Surrogate-model predictions

surrogate HSE06 gives N on O's site next to Sc on Hf's site in polar orthorhombic HfO2 a binding energy with pair and constituents neutral of 1.43 eV.

estimated HSE06 gives a Cl_Se substitution beside C at a Se site in zinc-blende ZnSe a binding energy associated with C_Se(0) + Cl_Se(+1) → C_Se–Cl_Se(+1) of 0.22 eV.